Machine-learning estimates, not calculations

Crystal & Method & Remark & Result \\
\hline
Pm-3m ErMg(110) on R-3m KHoS2(10-14) & estimated r²SCAN+rVV10 & this method failed a lab check: work of separation & work of separation per unit area 1.3 J m⁻² \\
Cmcm VB(010) on top of Pm-3m VRh3(100) & estimated r²SCAN+rVV10 & - & work of separation per unit area 5.9 J m⁻² \\
Fd-3m TiW(100) [bcc (100)] on top of F-43m GaSb(100) & estimated r²SCAN+rVV10 & this method failed a lab check: work of separation & work of separation per unit area 2.9 J m⁻² \\
Cmcm TiSi2(021) on top of R-3c InF3(10-11) & estimated r²SCAN+rVV10 & this method failed a lab check: work of separation & work of separation per unit area 1.4 J m⁻² \\
Pm-3m YZn(100) on Pm-3n Nb3Au(110) & estimated r²SCAN+rVV10 & - & work of separation per unit area 3.6 J m⁻² \\
Pm-3m RuAl(100) on Cmcm Pd3Te2(110) & estimated r²SCAN+rVV10 & - & work of separation per unit area 3.5 J m⁻² \\
I4/mmm WSi2(001) on top of Fm-3m MgS(100) & estimated r²SCAN+rVV10 & this method failed a lab check: work of separation & work of separation per unit area 0.7 J m⁻² \\
Fm-3m Co2MnGa(110) on top of P-4m2 InGaP2(100) [zincblende (110)] & estimated r²SCAN+rVV10 & this method failed a lab check: work of separation & work of separation per unit area 2.4 J m⁻² \\
Pnma ScAlO3(110) on R-3 MgTiO3(0001) & estimated r²SCAN+rVV10 & - & work of separation per unit area 2.1 J m⁻² \\
Fm-3m KF(100) on top of Pnma YCuS2(100) & estimated r²SCAN+rVV10 & - & work of separation per unit area 0.5 J m⁻² \\
R32 Ni3Se2(10-11) on top of F-43m GaAs(100) & estimated r²SCAN+rVV10 & this method failed a lab check: work of separation & work of separation per unit area 0.7 J m⁻² \\
Fm-3m CaO(100) on top of F-43m CuCl(100) & estimated r²SCAN+rVV10 & - & work of separation per unit area 0.6 J m⁻² \\
Fm-3m Au(111) on top of C2/m Ta2Te3(20-1) & estimated r²SCAN+rVV10 & - & work of separation per unit area 0.8 J m⁻² \\
R-3 Pd20Te7(11-20) on top of Pnma Ni2Ge(100) & estimated r²SCAN+rVV10 & - & work of separation per unit area 2.6 J m⁻² \\
Fm-3m Cu(100) on C2/c Ta6S(100) & estimated r²SCAN+rVV10 & - & work of separation per unit area 3.2 J m⁻² \\
Cmcm ZrTe5(010) on P-3m1 Sm2O2S(0001) & estimated r²SCAN+rVV10 & this method failed a lab check: work of separation & work of separation per unit area 0.3 J m⁻² \\
film of Y(0001) on BeAl2O4(100) & estimated r²SCAN+rVV10 & this method failed a lab check: a work of adhesion's change between two substrates & interface separation energy 2.5 J m⁻² \\
film of CuAu(101) on NbC(110) & estimated r²SCAN+rVV10 & this method has passed no lab check, and failed one on pairs that react & interface separation energy 3.3 J m⁻² \\
Cmmm Ta5B6(010) on Pm-3m YMg(110) & estimated r²SCAN+rVV10 & - & work of separation per unit area 3.7 J m⁻² \\
film of Mo(110) on WB(112) & estimated r²SCAN+rVV10 & this method has passed no lab check, and failed one on pairs that react & interface separation energy 5 J m⁻² \\
P63/mcm Ta5N6(0001) on top of Fm-3m ZrB12(111) & estimated r²SCAN+rVV10 & - & work of separation per unit area 4.2 J m⁻² \\
Im-3m Nb(100) on top of Pnma SrGd2O4(001) & estimated r²SCAN+rVV10 & this method failed a lab check: work of separation & work of separation per unit area 2.6 J m⁻² \\
R-3m KNdTe2(10-14) on top of P41212 TeO2(101) & estimated r²SCAN+rVV10 & - & work of separation per unit area 0.8 J m⁻² \\
P63/mmc Mo2GaC(0001) on Pnma CaH2(001) & estimated r²SCAN+rVV10 & this method failed a lab check: work of separation & work of separation per unit area 2.1 J m⁻² \\
I4/mcm Zr2Ni(101) on P21/m NbSe3(10-1) & estimated r²SCAN+rVV10 & - & work of separation per unit area 2.6 J m⁻² \\
Fm-3m CaS(100) on top of R-3m SrCN2(01-12) & estimated r²SCAN+rVV10 & - & work of separation per unit area 0.9 J m⁻² \\
P-4m2 HgCdTe2(001) [zincblende (100)] on top of P63/mmc BN(0001) & estimated r²SCAN+rVV10 & - & work of separation per unit area 0.3 J m⁻² \\
Pm-3m Ni3Si(110) on top of C2/c BiVO4(010) & estimated r²SCAN+rVV10 & this method failed a lab check: work of separation & work of separation per unit area 1.8 J m⁻² \\
Im-3m W(111) on top of Pnma NaMgF3(010) & estimated r²SCAN+rVV10 & this method failed a lab check: work of separation & work of separation per unit area 1 J m⁻² \\
Pnma Nb2C(201) on top of P63/mmc NiAs(10-10) & estimated r²SCAN+rVV10 & - & work of separation per unit area 2.9 J m⁻² \\
Pnma GdAlO3(001) on top of R-3m RbLuO2(10-14) & estimated r²SCAN+rVV10 & - & work of separation per unit area 1.1 J m⁻² \\
Pm-3m FeRh(110) on top of F-43m CdS(110) & estimated r²SCAN+rVV10 & this method failed a lab check: work of separation & work of separation per unit area 1.6 J m⁻² \\